ML estimates for possibly hypothetical materials.

[ML-r2SCAN+rVV10] interface between Ru(0001) and Ni2Si(101) (Co2Si type) (remark: this method failed a lab check): work of separation = 4.61 J/m²
[ML-DFT (r2SCAN)] amorphous Al2O3 covered by Zr3Sr, with 2 interfacial O atoms per nm² (remark: a learned potential made the glass): unrelaxed work of separation = 2.85 J/m²
[ML-r2SCAN on a learned potential's paths] EuTl3 [Pm-3m, No. 221], migration of the Tl vacancy, path: the easiest: migration barrier = 0.35 eV
[ML-r2SCAN+D3] amorphous Sb50Si41Ge9 (remark: a learned potential made the glass): formation energy = -0.03 eV/atom